## Ba2ZnTeO6 (I4/mcm, no. 140), zinc-on-tellurium antisite
ML-hybrid DFT (HSE06) results
remark: further charges may be stable
(0/−) CTL above the VBM: 0.68 eV

## Ag2SnTeS2 (Imm2), Br on Sn's site
ML-r²SCAN+rVV10 with HSE06 band edges results
remark: further charges may be stable
(0/−) CTL above the VBM: 0.58 eV

## ZnAl2SiN4 (I-42m, no. 121), substitutional lithium on the zinc site
ML-hybrid DFT (HSE06) results
remark: further charges may be stable
(0/−) CTL above the VBM: 0.82 eV

## Rb2Te3 (Pnma, no. 62), substitutional zirconium on the tellurium site
ML-DD-RSH-CAM results
remark: further charges may be stable
(0/−) CTL above the VBM: 1.46 eV